Surrogate-model predictions

Within estimated r2SCAN+rVV10, InSe(0001) [R3m]/NaHoS2(10-11) [R-3m] is found to have an interfacial work of separation of 0.24 J m⁻².
Within estimated r2SCAN+rVV10, Ca2ZnN2(001) [I4/mmm]/ZnV2O6(10-1) [C2/m] is found to have an interfacial work of separation of 0.93 J m⁻².